Approximate values from a learned model for real and hypothetical materials.

ZnO(0001) covered by ZrPd3; ML-r2SCAN with HSE06 band edges (remark: this method failed a lab check); electron barrier -0.6 eV